Machine-learning estimates, not calculations

- monoclinic HfO2, nearest-neighbor pair of a sodium interstitial and the oxygen vacancy: ML-estimated HSE06 binding energy, neutral complex from neutral partners 1.35 eV
- α-SnO (space group P4/nmm), Mg_Sn-Ta_Sn complex: ML-predicted HSE06 (remark: shallow levels aren't counted) (+1/-1) level measured from the valence band maximum 0.2 eV
- HfZrO4 (space group Pc), complex of W substituting for Hf and a Co_i interstitial, an ordered alloy: surrogate HSE06 (remark: shallow levels aren't counted) -1/-2 level, VBM-referenced 4.79 eV
- Sc2O3, Fe interstitial [0], bixbyite: ML-predicted HSE06 migration barrier 0.94 eV
- wurtzite BeO, nearest-neighbour configuration of a single W atom replacing Be and Ge at a site normally held by Be: surrogate HSE06 energy released by the reaction Ge_Be(0) + W_Be(-1) → Ge_Be–W_Be(-1) 1.39 eV
- Si, Si-site La with an adjacent Si vacancy with charge +3, diamond-cubic: ML-HSE06 diffusion barrier 2.66 eV
- 2H-WSe2, single Sn atom replacing W next to one Hf atom in place of a host W atom: ML-estimated HSE06 (remark: shallow levels aren't counted) 0/-1 thermodynamic level (from VBM) 0.17 eV
- YOF (space group R-3m), Br migration by the interstitial mechanism, rhombohedral, charge +1: ML-predicted r2SCAN activation energy for migration 1.27 eV
- rutile TiO2 (space group P42/mnm), complex of Zr occupying one Ti site and the Be_i defect at nearest-neighbour separation: ML-predicted HSE06 fixed-charge binding energy (q = +2) -0.04 eV
- zinc-blende ZnS (space group F-43m), Cl interstitial and C substituting for Zn side by side: ML-predicted HSE06 pair binding energy for a Fermi level at mid-gap 1.81 eV
- zinc-blende CdTe, Nb on Cd's site next to Nb on Cd's site: ML-predicted HSE06 binding energy with the Fermi level at the conduction band's bottom 0.01 eV
- ZB GaAs, nearest-neighbor pair of a F atom occupying an As site and Cl replacing an As atom: ML-estimated HSE06 neutral-state association energy 1.32 eV
- HfSiO4 (space group I41/amd), complex of oxygen at a silicon site and a tantalum atom occupying a silicon site: ML-predicted HSE06 (remark: shallow levels aren't counted) -3/-4 level relative to the VBM 6.29 eV
- zinc-blende InP (space group F-43m), C_In-Hf_In complex: estimated HSE06 complex binding energy, C_In(-1) + Hf_In(+1) → C_In–Hf_In(0) 0.59 eV
- SiC, Co atom at an interstitial site, q = +3, 3C: ML-r2SCAN kinetic barrier to long-range diffusion 3.44 eV
- rhombohedral LaAlO3 (space group R-3c), interstitial Mn beside Cd replacing a La atom: ML-estimated HSE06 (remark: shallow levels aren't counted) distance of the +1/0 level below the conduction band 2.35 eV
- beta-Si3N4 (space group P63/m), Sn on Si's site next to a vacancy of Si: surrogate HSE06 (remark: shallow levels aren't counted) -1/-2 thermodynamic level (from VBM) 1.76 eV
- β-Ga2O3 (space group C2/m), Nb at a site normally held by Ga directly beside interstitial Na: surrogate HSE06 binding energy in the neutral charge state 0.09 eV
- rutile SnO2, complex of B on the Sn site and a Cu_i interstitial: ML-HSE06 (remark: shallow levels aren't counted) +1/0 thermodynamic level (from VBM) 2.16 eV
- h-BN (space group P63/mmc), Si in place of one B atom beside an Ag atom occupying a B site: surrogate HSE06 (remark: shallow levels aren't counted) (-2/-3) level measured from the valence band maximum 5.07 eV
- bixbyite Y2O3, In on Y's site next to Zn on Y's site: ML-HSE06 reaction energy gain for In_Y(0) + Zn_Y(0) → In_Y–Zn_Y(0) 0.28 eV
- alpha-quartz SiO2 (space group P3221), Ca_Si-K_i complex: ML-HSE06 (remark: shallow levels aren't counted) CBM-referenced depth of ε(+1/0) 5.85 eV
- 2H-MoS2, V_S-Ni_i complex: ML-estimated HSE06 binding energy for E_F pinned at mid-gap 1.31 eV
- monoclinic ZrO2, substitutional beryllium on the zirconium sublattice next to magnesium in place of one zirconium atom: ML-HSE06 charge-neutral pair binding energy 1.4 eV